| formula | symmetry | system | theory | result |
|---|---|---|---|---|
| intermetallic NbFe4Ag(110) surface | F-43m, cubic | - | ML-RPBE | RPBE-calculated nitrogen adsorption energy ΔE_N* -1.40 eV |
| AgLiS3Si(101) surface | Cc, monoclinic | - | an ML model of the study of adsorption in HSE06 (starting from r2SCAN's structures) | hydrogen adsorption energy calculated with the HSE06 hybrid functional 0.70 eV |
| yttrium scandium arsenide (Y3Sc5As12) | Ia-3d, cubic | (100) face | ML-RPBE | CO adsorption energy (RPBE) -0.65 eV |
| Li3Pd4Sb | I4/mmm | (213) surface | ML-r2SCAN | ΔE_O* (r2SCAN) -0.13 eV |